# ML estimates for possibly hypothetical materials (not calculations)

According to ML-r2SCAN+rVV10, P4/mmm CoPt(001) on Fdd2 Ag2O3(010) (remark: this method failed a lab check) has a W$_{sep}$ of 5.97 J/m2.
According to ML-r2SCAN+rVV10, Ca$_{2}$SBr$_{2}$ [#164] has a mean κ$_{lat}$ at room temperature with no phonon–isotope scattering (r2SCAN phonon BTE) of 4.0 W/m·K.